Predictions of a model fitted to DFT for known or invented materials:

Within an ML model of a dielectric-dependent hybrid + spin-orbit coupling, the junction between LaScO$_3$ and SrHf$_{0.5}$Sn$_{0.5}$O$_3$ on a (001) KTaO$_3$ substrate (remark: this method failed a lab check) is found to have a CBM of the second layer relative to the first layer of 0.03 eV.
Within ML-r²SCAN+rVV10 with HSE06 band edges, In-site Fe in AlInAs$_2$ (space group I$\bar{4}$2d, No. 122) (remark: further charges may be stable) is found to have an E(0/-1) - E$_{VBM}$ of 0.87 eV.
Within ML-DFT (r2SCAN), amorphous Ga$_{15.8}$In$_{15.4}$Sn$_{7.3}$O$_{61.5}$ (remark: a learned potential made the glass) is found to have a static relative permittivity ε$_r$ of 14.2.
Within ML-r²SCAN+rVV10, two-layer ZrNb (remark: this method failed a lab check) is found to have a W$_{sep}$ of 0.391 J/m^2.
Zn$_8$Ag$_3$Y$_3$ (space group Immm, No. 71) was studied in ML-DFT (r2SCAN), where its ω$_p$ equals 3.89 eV.
amorphous NbScO4 on monolayer MoSe2 was studied in ML-r²SCAN with hybrid band edges (remark: a learned potential made the glass; this method failed a lab check), where its CBM of the insulator relative to the semiconductor equals 0.73 eV.
Within ML-hybrid DFT (HSE06), the (010) face of TiAg$_2$S$_3$ (space group C2/m, No. 12) (from the bulk band edges) is found to have an IP of 6.11 eV.
Th and La on each other's sites in LaTh4N5 (space group I4/m) (charge: 0) was studied in ML-DFT (r2SCAN), where its energy required to interchange two atoms on nearby lattice sites equals -0.18 eV.
Within ML-r²SCAN+rVV10, the As(0001)/1L-PdSe$_2$ contact is found to have a work of separation without relaxation of 0.30 J/m^2.
Within ML-r²SCAN and r²SCAN+rVV10, TiAg$_2$CaSe$_3$S (space group P$\bar{1}$, No. 2) is found to have a static relative permittivity of 15.9.
Within ML-DFT (r2SCAN), Cr$_3$Si/AlGaN$_2$(0001) is found to have an interface energy of 2.24 J/m^2.
The (11$\bar{2}$) face of AgTbCaS$_3$ (space group C2/m, No. 12) was studied in ML-DFT (r2SCAN), where its γ$_{surf}$ equals 0.52 J/m^2.
The (10$\bar{1}$) face of chromyl fluoride (CrO$_2$F$_2$) (space group P2$_1$/c, No. 14) was studied in ML-r²SCAN+rVV10, where its γ$_{surf}$ equals 0.19 J/m^2.
Within ML-DFT (r2SCAN), AgSc$_4$Si$_4$ (space group R3, No. 146) is found to have an ω$_p$ of 2.24 eV.
NiSi2 on AlGaAs2(001) was studied in ML-DFT (r2SCAN), where its interface energy equals 0.86 J/m^2.
PdCrPr$_8$Br$_8$O$_{11}$ (space group P$\bar{1}$, No. 2) (temperature: 300 K) was studied in ML-DFT (r2SCAN), where its phonon thermal conductivity of the isotopically pure crystal equals 1.36 W/mK.